Rough figures, taken from calculations and perturbed at random

approximate r2SCAN predicts that Si(Ge) diffusing via V(Ge) [-4] in rutile GeO2 has a long-range migration barrier (along [0 0 1]) of 2.7 eV.
approximate r2SCAN predicts that Nb hopping via vacancies in HfO2 in Pca21 (polar orthorhombic, on Hf's site, paired with a vacancy of Hf, charge -3) (remark: The r2SCAN search in the smaller supercell gave a path whose top lies 0.3 eV above this path's highest saddle in that same cell) has a diffusion barrier (along [0 0 1]) of 2.84 eV.
approximate r2SCAN gives vacancy-mediated Nb_Ni (V_Ni partner) in Ni (fcc) a migration barrier (in all three dimensions) of 0.93 eV.
approximate r2SCAN gives Co_int carrying total charge 0 in bulk hexagonal BN (unpaired electrons: 1) a migration barrier (within the (0 0 1) plane) of 0.16 eV.
approximate r2SCAN predicts that Ta_Ag–V_Ag pair in Ag (fcc) (remark: The lowest form has the vacancy as far from the guest as the definition allows, so they may repel, and be kept together only by the definition) has a kinetic barrier to long-range diffusion (in all three dimensions) of 1.17 eV.
approximate HSE06 gives the 0 state of C on the O site paired with a O vacancy in In2O3 in Ia-3 (bixbyite) (remark: r2SCAN's barrier changed by -0.36 eV from the smaller supercell to the larger, so it may not be converged in the cell's size) a long-range migration barrier (at least along [1 1 1]) of 2.44 eV.
approximate r2SCAN predicts that the +1 state of Co_int in GaAs (zinc-blende, unpaired electrons: 2) (remark: The search reached its limit of time before it had tried every likely hop, so a lower path is likelier than usual) has a diffusion barrier (in all three dimensions) of 1.03 eV.
approximate r2SCAN predicts that mobile interstitial La in charge state +3 in Y2O3 (bixbyite) has a rate-limiting migration barrier (in all three dimensions) of 2.27 eV.
approximate r2SCAN predicts that Au_Ta–V_Ta pair in Ta in Im-3m (bcc) has a migration barrier (in all three dimensions) of 1.71 eV.
approximate r2SCAN predicts that Co(i) carrying total charge +1 in SiGe, ordered as zinc blende (the real alloy is random) (unpaired electrons: 2) has a kinetic barrier to long-range diffusion (in all three dimensions) of 0.88 eV.
approximate HSE06 predicts that interstitial H atoms in charge state -1 in La2O3 in P-3m1 (hexagonal) has an energy barrier for diffusion (excluding formation) (within the (0 0 1) plane) of 1.32 eV.
approximate HSE06 predicts that the +2 state of interstitial Mg atoms in CdTe in F-43m (zinc-blende) has a kinetic barrier to long-range diffusion (in all three dimensions) of 0.75 eV.
approximate r2SCAN predicts that interstitial Mn [0] in Si (diamond-cubic, unpaired electrons: 3) (remark: The lowest form's or the saddle's largest moves, in the smaller cell and then in HSE06, add up to over 0.8 Å, so HSE06's value is less sure) has a diffusion barrier (in all three dimensions) of 0.6 eV.
approximate r2SCAN gives diffusing O interstitials in bcc Mo a migration barrier (in all three dimensions) of 0.03 eV.
approximate r2SCAN predicts that Cl_S bound to a nearest-neighbour S vacancy with charge +1 in ZnS in F-43m (zinc-blende) has a migration barrier (in all three dimensions) of 3 eV.
approximate HSE06 gives As in interstitial configuration in charge state -1 in α-Al2O3 a hopping barrier for long-range diffusion (in all three dimensions) of 1.34 eV.
approximate r2SCAN gives the Mn_Ti–V_Ti complex in TiN (rock-salt) a migration barrier (in all three dimensions) of 3.82 eV.
approximate r2SCAN predicts that Be on Ga moving with a neighbouring V_Ga [-4] in zinc-blende GaP (remark: The guest and the vacancy have formal charges of one sign, so they may repel, and be kept together only by the definition) has a diffusion barrier (in all three dimensions) of 2.58 eV.
approximate r2SCAN predicts that interstitial boron diffusion in HfSiO4 in I41/amd (zircon-type, charge -1) has a hopping barrier for long-range diffusion (along [0 1 0]) of 1.19 eV.
approximate r2SCAN gives interstitial S atoms, q = +2 in HfZrO4 (ordered ferroelectric) a migration barrier (along [1 0 0]) of 1.03 eV.
approximate r2SCAN gives F migration by the interstitial mechanism in W in Im-3m (bcc) a migration energy (in all three dimensions) of 0.16 eV.
approximate r2SCAN gives the W interstitial in charge state +1 in Ge (diamond-cubic, unpaired electrons: 1) (remark: The search reached its limit of time before it had tried every likely hop, so a lower path is likelier than usual; If the spin changes on the way, to 3 unpaired electrons, the barrier in r2SCAN in the smaller cell could be as low as 0.66 eV) a rate-limiting migration barrier (in all three dimensions) of 1.42 eV.